Estimated by a model fitted to DFT

β-Ga2O3, nearest-neighbor pair of the Ga vacancy and a Li_Ga substitution
functional: ML-predicted HSE06
remark: shallow levels aren't counted
location of ε(-2/-3) above the valence band edge: 2.31 eV

bixbyite In2O3 (Ia-3), interstitial F atom adjacent to the P_O substitutional defect
functional: surrogate HSE06
remark: shallow levels aren't counted
ε(+2/0) − E_V: 1.92 eV

HfZrO4 (Pc), nearest-neighbor pair of an Y atom occupying a Hf site and substitutional N on the O sublattice, an ordered alloy
functional: estimated HSE06
remark: shallow levels aren't counted
position of the +2/+1 level above the VBM: 1.85 eV

hexagonal La2O3 (P-3m1), Si on La's site next to interstitial Co
functional: ML-predicted HSE06
remark: shallow levels aren't counted
+1/0 thermodynamic level (from VBM): 4.42 eV

quartz-type GeO2, substitutional S on the O sublattice next to a Mn atom at an interstitial site
functional: ML-estimated HSE06
remark: shallow levels aren't counted
+1/0 level relative to the VBM: 4.3 eV

α-quartz SiO2, interstitial Cu next to interstitial O
functional: ML-HSE06
remark: shallow levels aren't counted
ε(+2/+1) above the valence band maximum: 0.74 eV

Cu2O (Pn-3m), Ta_Cu-Y_Cu complex
functional: estimated HSE06
remark: shallow levels aren't counted
energy of the +3/+2 transition above the valence band top: 0.31 eV

h-BN (P63/mmc), complex of Ta on the B sublattice and one As atom in place of a host N atom at nearest-neighbour separation
functional: ML-estimated HSE06
remark: shallow levels aren't counted
transition level above valence band (0/-1): 4.77 eV

monoclinic HfO2 (P21/c), complex of C substituting for Hf and substitutional F on the O site at nearest-neighbour separation
functional: ML-HSE06
remark: shallow levels aren't counted
ε(+3/+2) − E_V: 0.25 eV

hafnon, HfSiO4, substitutional K on the Hf site next to the Nb-on-Si substitution
functional: ML-HSE06
remark: shallow levels aren't counted
transition level for +1/0 relative to the VBM: 0.52 eV

monoclinic ZrO2 (P21/c), 1NN complex of Ba substituting for Zr with substitutional Nb on the Zr site
functional: ML-HSE06
remark: shallow levels aren't counted
-1/-2 charge-state transition energy above the VBM: 4.23 eV

4H-SiC, complex of the Pt-on-C substitution and one N atom in place of a host C atom at nearest-neighbour separation
functional: estimated HSE06
remark: shallow levels aren't counted
+2/+1 level, VBM-referenced: 0.98 eV

antiferrodistortive SrTiO3, La at a site normally held by Sr in the first coordination shell of C substituting for Ti
functional: estimated HSE06
remark: shallow levels aren't counted
transition level above valence band (+1/-1): 3.39 eV

bulk 2H-WSe2, complex of chlorine on the selenium site and zirconium substituting for tungsten
functional: ML-estimated HSE06
remark: shallow levels aren't counted
ε(0/-1) above the valence band maximum: 0.16 eV

zinc-blende GaAs, Ga on As's site next to La on Ga's site
functional: surrogate HSE06
remark: shallow levels aren't counted
transition level for 0/-1 relative to the VBM: 0.67 eV

wurtzite ZnO, complex of In in place of one Zn atom and interstitial N
functional: estimated HSE06
remark: shallow levels aren't counted
+1/0 thermodynamic level (from VBM): 1.07 eV